BiCdP in P$\bar{1}$ by ML-r²SCAN+rVV10 → ε″ (interband, 0.5 eV) 24.2
SbSc$_2$Sn$_3$Zn$_2$ in Cmcm by ML-DFT (r2SCAN) → ε″ (interband, 0.5 eV) 81
Sr2SiZn4Sn3 in P-4m2 by ML-DFT (r2SCAN) → ε″ (interband, 0.5 eV) 30.1
AuSc in Pm$\bar{3}$m by ML-DFT (r2SCAN) → ε″ (interband, 0.5 eV) 39.7
AsB$_9$Ir$_{12}$Sn$_2$ in P$\bar{3}$m1 by ML-DFT (r2SCAN) → ε″ (interband, 0.5 eV) 42.0
CoLa$_3$Ni$_2$Sr$_3$ in I$\bar{4}$3m by ML-DFT (r2SCAN) → ε″ (interband, 0.5 eV) 61
Ag$_3$Ba$_9$CoHg$_{36}$Mn$_5$ in R$\bar{3}$m by ML-DFT (r2SCAN) → ε″ (interband, 0.5 eV) 84
TiVZr in I4mm by ML-DFT (r2SCAN) → ε″ (interband, 0.5 eV) 66